Rough figures, taken from calculations and perturbed at random

wurtzite AlN, Ca_Al substitution next to a vacancy on the nitrogen site
functional: approximate HSE06
energy released by the reaction Ca_Al(-1) + v_N(-1) → Ca_Al–v_N(-2): 0.91 eV

zinc-blende SiGe, As-on-Si substitution as a nearest neighbour of As substituting for Si, an ordered alloy
functional: approximate HSE06
remark: As_Si–As_Si can rearrange into a lower defect
fixed-charge binding energy for As_Si(+1) + As_Si(+1) + e⁻ → As_Si–As_Si(+1): 0.18 eV

monoclinic HfO2 (P21/c), 1NN complex of substitutional Si on the Hf site with the F interstitial
functional: approximate HSE06
remark: the host may rearrange around Si_Hf–F_i(0); Si_Hf–F_i can rearrange into a lower defect
thermodynamic 0/-1 level above the valence band: 1.18 eV

Hf0.5Zr0.5O2 in hafnia's polar orthorhombic form, with Hf and Zr in alternate (001) planes, nearest-neighbour configuration of C on the O sublattice and one Y atom in place of a host Hf atom
functional: approximate HSE06
remark: the host may rearrange around C_O–Y_Hf(+5); C_O–Y_Hf(+5) may not be converged; the host may rearrange around C_O–Y_Hf(+3)
ε(+5/+3) above the valence band maximum: 2.5 eV